Task: estimate the ML-r2SCAN result for the trigonal AlMgPd2Sn2 (01-12) surface [P-3m1, trigonal].
Answer: isotropic surface stress f (tensile positive) 1.3 N/m

Task: estimate the ML-r2SCAN result for the tetragonal Ca2LaAlO (100) surface [P4/mmm, tetragonal].
Answer: isotropic surface stress f (tensile positive) 0.8 N/m

Q: What does ML-r2SCAN give for the (0001) surface of YAl2 [P63/mmc]?
A: The isotropic surface stress f (tensile positive) is 1.6 N/m.

Q: What does ML-r2SCAN give for the monoclinic SrGa3 (40-1) surface [C2/m, monoclinic]?
A: The isotropic surface stress f (tensile positive) is 0.9 N/m.

Q: What does ML-r2SCAN give for the cubic Y6Rh13Ga4 (310) surface [Im-3m, cubic]?
A: The isotropic surface stress f (tensile positive) is 1.6 N/m.

Q: What does ML-r2SCAN give for the (001) surface of In5As3S3 [Pmm2]?
A: The isotropic surface stress f (tensile positive) is 0.1 N/m.

Q: What does ML-r2SCAN give for the monoclinic SnSbF5 (010) surface [Cc, monoclinic]?
A: The isotropic surface stress f (tensile positive) is 0.1 N/m.

Q: What does ML-r2SCAN give for the tetragonal La3Ga9Ag4 (111) surface [P4_2/mnm, tetragonal]?
A: The isotropic surface stress f (tensile positive) is 1.0 N/m.

Q: What does ML-r2SCAN give for the cubic ZrCu2Cd (331) surface [Fm-3m, cubic]?
A: The isotropic surface stress f (tensile positive) is 1.5 N/m.

Task: estimate the ML-r2SCAN result for the full-Heusler Co2TiSi (100) surface.
Answer: isotropic surface stress f (tensile positive) 3.5 N/m

Task: estimate the ML-r2SCAN result for the hexagonal Rb2Si4O9 (10-11) surface [P6_3/m, hexagonal].
Answer: isotropic surface stress f (tensile positive) 0.4 N/m

Q: What does ML-r2SCAN give for the (010) surface of TiSi2 [Cmcm]?
A: The isotropic surface stress f (tensile positive) is 1.3 N/m.

Q: What does ML-r2SCAN give for the orthorhombic SbFe2S2 (010) surface [Cmcm, orthorhombic]?
A: The isotropic surface stress f (tensile positive) is 0.4 N/m.

Task: estimate the ML-r2SCAN result for the orthorhombic Lu3Pd (100) surface [Pnma, orthorhombic].
Answer: isotropic surface stress f (tensile positive) 0.8 N/m

Task: estimate the ML-r2SCAN+rVV10 result for the (001) surface of Bi2ScSe2 [C2/m].
Answer: isotropic surface stress f (tensile positive) 0.3 N/m

Task: estimate the ML-r2SCAN result for the orthorhombic Th2As2Te (110) surface [Amm2, orthorhombic].
Answer: isotropic surface stress f (tensile positive) 1.1 N/m

Q: What does ML-r2SCAN give for the (0001) surface of Hf4SeS3 [P-6m2]?
A: The isotropic surface stress f (tensile positive) is 2.0 N/m.

Task: estimate the ML-r2SCAN result for the cubic W3Ga (110) surface [Pm-3n, cubic].
Answer: isotropic surface stress f (tensile positive) 3.9 N/m

Task: estimate the ML-r2SCAN+rVV10 result for the (010) surface of Ra(H2PO2)2 [C2/c].
Answer: isotropic surface stress f (tensile positive) 0.1 N/m

Q: What does ML-r2SCAN give for the monoclinic Ba3Cu2Cd4 (010) surface [C2/m, monoclinic]?
A: The isotropic surface stress f (tensile positive) is 0.3 N/m.

Q: What does ML-r2SCAN give for the monoclinic CsF2 (111) surface [C2/c, monoclinic]?
A: The isotropic surface stress f (tensile positive) is 0.1 N/m.

Q: What does ML-r2SCAN give for the orthorhombic PbTiO4 (100) surface [Cmmm, orthorhombic]?
A: The isotropic surface stress f (tensile positive) is 1.1 N/m.

Task: estimate the ML-r2SCAN result for the tetragonal Sc3Cu2SnAs2Se4 (001) surface [I-4m2, tetragonal].
Answer: isotropic surface stress f (tensile positive) 0.9 N/m

Q: What does ML-r2SCAN give for the (2-21) surface plane of triclinic CaBiO(VO4) [P-1, triclinic]?
A: The isotropic surface stress f (tensile positive) is 0.3 N/m.